Rough figures, taken from calculations and perturbed at random

monoclinic hafnium dioxide in No. 14, N_O–Nb_Hf complex; approximate HSE; E_bind (isolated defects minus complex) for EF at the CBM -0.26 eV